Compound & Space group & Case & Functional & Result \\
\hline
SmNb4Se8 & P63/mmc & (0001) surface & ML-RPBE & DFT (RPBE) adsorption energy for C* 4.00 eV \\
cubic KBaHfNbO6 & F-43m & (1 0 0) surface & an ML model of the study of adsorption in HSE06 (starting from r2SCAN's structures) & E_ads of H2O (HSE06) -0.90 eV \\